ML-r²SCAN predicts that the (21-31) surface of AuAlSi2 [R-3m] has a surface energy of 0.87 J/m2. ML-r2SCAN+rVV10 predicts that Ca2Nb4Zn3S2O21 [C222] has a hole mass of 5.3 m_e. ML-r2SCANh gives K2PdP2 [Cmcm] a formation energy of -0.64 eV/atom. ML-r²SCAN predicts that K3AsF6 [P21/c] has a formation energy of -2.70 eV/atom. ML-r²SCAN predicts that Li5Ag5As2S8Br4 [P4/nmm] has a formation energy of -0.73 eV/atom. ML-r²SCAN predicts that the (101) surface of Hf2Ir [I4/mcm] has a work function of 3.82 eV. ML-HSE06 + SOC gives the interface of In0.3125Al0.4375Ga0.25N with AlxGa1−xN (x = 0.25), pseudomorphic on Al0.3125Ga0.6875N(0001) (remark: this method failed a lab check) a hole barrier from the first layer into the second of 0.31 eV. ML-r²SCAN gives Ga1 N4 Ti3 [No. 187] a shear modulus of 124 GPa. an ML model of a learned potential predicts that Si29.6La5.1Al1.8O51.4N12.1 glass has a density of 3.08 g/cm³. ML-r²SCAN gives a (10-11)-oriented C1 P3 Sc8 Se4 surface [No. 166] a work function of 3.74 eV. ML-r2SCAN+rVV10 gives Si36.5Al4.5O17.7N41.3 glass (remark: a learned potential made the glass) a Young's modulus of 208 GPa. ML-HSE06 predicts that a (01-12)-oriented As2 Cs2 S6 Sn1 surface [No. 147] (from the bulk band edges) has an ionization potential of 5.76 eV. ML-HSE06 + SOC gives the interface of In0.0625Ga0.9375As0.6875Sb0.3125 with In0.4375Al0.375Ga0.1875As, pseudomorphic on GaSb(001) (remark: this method failed a lab check) a hole barrier from the first layer into the second of 0.45 eV. ML-r²SCAN predicts that Cu4 Ga4 Ni1 Zn7 [No. 63] has a resistivity at 300 K of 9.6 μΩ cm. ML-r²SCAN predicts that a-SiO2/(Rb,Mg)Ox/a-HfO2 (Rb:Mg = 75:25 in the interlayer) (remark: a learned potential made the glass; this method failed a lab check; the HfO2 is largely crystalline) has a threshold shift of -1.785 V. ML-r2SCAN+rVV10 gives a (01-15)-oriented Li2 Mg1 Sn2 Te4 surface [No. 166] an ionization potential of 4.45 eV. ML-RPBE predicts that a (021)-oriented Ga6 Hf1 Zr2 surface [No. 63] has an adsorption energy of CO by RPBE of -1.14 eV. ML-r2SCAN and r2SCAN+rVV10 predicts that B2 Ba1 H4 O6 [No. 2] has a static dielectric constant of 7.1. ML-r2SCAN, quasi-harmonic to first order gives Ag1 F6 In1 K2 [No. 148] a mean linear thermal expansion at 300 K by r2SCAN of 21.3 10⁻⁶/K. ML-r²SCAN predicts that Au2 Be1 O5 Sr1 [No. 11] has a bulk modulus of 95 GPa. ML-r²SCAN predicts that a neutral aluminum vacancy defect (Vac_Al) in Al1 B1 Co1 [No. 127] (in the aluminum-rich limit) has a formation energy of 1.14 eV. ML-r²SCAN gives a-SiO2/(Ta,Mo)Ox/a-HfO2 (Ta:Mo = 75:25 in the interlayer) (remark: a learned potential made the glass; this method failed a lab check; the HfO2 is largely crystalline) a threshold shift of -0.286 V. ML-r2SCAN+rVV10 gives Br9 Dy3 Ge1 I4 [No. 63] a formation energy of -1.52 eV/atom. ML-r²SCAN predicts that Hg dissolved in Au at 450 K has a free energy of segregation to grain boundaries of -0.27 eV. ML-r²SCAN gives Co14 Li1 Ni16 V6 [No. 38] a resistivity at 300 K of 40.3 μΩ cm. ML-r²SCAN predicts that Bi1 Br3 Ca3 Cl6 O6 [No. 3] (T = 300 K) has an isotopically pure lattice thermal conductivity of 0.58 W/(m K). ML-r2SCAN+rVV10 gives B1 magnesium oxide (100) on a hexagonal zinc oxide (11-20) substrate, coincidence cell 2 (remark: this method failed a lab check) a work of separation of 1.32 J/m². ML-r²SCAN gives C5 Fe2 Hf4 Mg2 Ta5 [No. 123] a plasma frequency of 2.45 eV. ML-r2SCAN+rVV10 gives cubic LiZn(100) on a cubic carbon(111) substrate (remark: this method failed a lab check) a work of separation of 3.97 J/m². ML-r²SCAN gives a (001)-oriented P1 S2 U2 surface [No. 139] a work function of 4.30 eV. ML-r2SCAN+rVV10 gives a neutral selenium vacancy defect (Vac_Se) in In1 Pd4 Se8 [No. 216] (in the selenium-rich limit) a formation energy of 1.29 eV. ML-r²SCAN gives Al1 Ni3 Zn2 [No. 123] a bulk modulus of 172 GPa.